| Compound | Method | Remark | Density [g/cm³] |
|---|---|---|---|
| amorphous cobalt-tantalum (90 at.% Co and 10 at.% Ta) | ML-r2SCAN | a learned potential made the glass | 10.2 |
| amorphous Hf0.36Y0.32Al0.24Si0.08Ox | ML-r2SCAN+rVV10 | a learned potential made the glass | 6.3 |